Estimates, from a fitted model

For each compound: ML-estimated highest Γ-point phonon frequency [wavenumbers]; ML-estimated average atomic volume [Å³]
magnesium lead oxide Mg<sub>2</sub>PbO<sub>4</sub> 637 11.75
YIO<sub>4</sub> 765 14.23
K<sub>3</sub>N<sub>2</sub>Cu 995 22.8
Li0.02Rb0.98AuSe5 271 29.3
Li2AgP 396 15.17
CdHO<sub>2</sub> 2679 10.85
C<sub>6</sub>O 1868 9.78
Dy<sub>2</sub>Tl<sub>2</sub>As<sub>2</sub>Se<sub>9</sub> 278 27.0
ErAsO4 899 12.83
BIr2 (Pa-3) 531 11.82
CuH4Sr2(BrO2)2 (P4mm) 2820 14.31
scandium chromium iron oxide ScCr<sub>0.9</sub>Fe<sub>0.1</sub>O<sub>3</sub> (Pnma) 709 10.13
RbCBr0.6Cl0.4O 1713 23.9
KOTiN 887 15.27
NaCr(TiO<sub>3</sub>)<sub>2</sub> 814 10.78
KRb(CN)<sub>2</sub> 2007 24.3
praseodymium zinc rhenium phosphide Pr<sub>2</sub>Zn<sub>6</sub>Re<sub>3</sub>P<sub>13</sub> 430 17.57
NaS<sub>3</sub> (disodium hexasulfide) 504 23.3
lithium molybdenum chloride Li<sub>2</sub>MoCl<sub>6</sub> 397 21.4
V<sub>2</sub>Te<sub>3</sub>O<sub>11</sub> 927 13.83
AlInS 391 22.6
Cu<sub>0.53</sub>Fe<sub>0.162</sub>Ga<sub>0.378</sub>Cr<sub>2.05</sub>Se<sub>4</sub> 314 20.4
zinc copper oxide Zn<sub>0.25</sub>Cu<sub>0.75</sub>O 587 10.70
Li2Co3SbO8 677 9.84
Ce4Re7Ge6 287 18.81
CeNBr 593 21.4
BaHf(GeO3)3 (P-6c2) 924 15.17
scandium gallium nitride Sc<sub>0.7</sub>Ga<sub>0.3</sub>N 675 11.28
Zr<sub>0.99</sub>Si<sub>0.01</sub>C<sub>0.99</sub> 477 13.24
YFePO 552 14.78
K3Ag3H4C8N10 2936 15.61
chromium nickel oxide Cr<sub>3</sub>Ni<sub>2</sub>O<sub>8</sub> 721 10.02